Estimated by a model fitted to DFT

At the surrogate r²SCAN+rVV10 level, InBi(001) covered by TaB2(10-12) shows an interface separation energy of 1.7 J m⁻².